## hexagonal GaHfTe2 (space group No. 187)
ML-DFT (r2SCAN) results
bulk elastic modulus: 31.4 GPa

## monoclinic ZrHfTa2N5 (space group No. 8)
ML-DFT (r2SCAN) results
bulk elastic modulus: 259 GPa

## rhombohedral NiTi2Ta2C3O2 (space group No. 166)
ML-DFT (r2SCAN) results
bulk elastic modulus: 232 GPa

## Ru10Ni2Zn4N3 (space group I4/mmm)
ML-DFT (r2SCAN) results
bulk elastic modulus: 258 GPa